{"formula": "CuLiO2", "sg": "Pmmn, orthorhombic", "xc": "ML-r2SCAN+U", "largest local spin moment inside an integration sphere [Bohr magnetons]": 0.79}
{"formula": "AcIrMn2N", "sg": "P4/mmm, tetragonal", "xc": "ML-r2SCAN meta-GGA", "largest local spin moment inside an integration sphere [Bohr magnetons]": 3.28}
{"formula": "Ag6F12Ru", "sg": "R-3, rhombohedral", "xc": "ML-r2SCAN meta-GGA", "largest local spin moment inside an integration sphere [Bohr magnetons]": 1.27}
{"formula": "NiP2RhTi4", "sg": "Pm, monoclinic", "xc": "ML-r2SCAN meta-GGA", "largest local spin moment inside an integration sphere [Bohr magnetons]": 0.27}